Q: What does ML-r²SCAN give for a ZrNi contact on H-terminated diamond(100)?
A: The interfacial energy γ is 1.9 J/m2.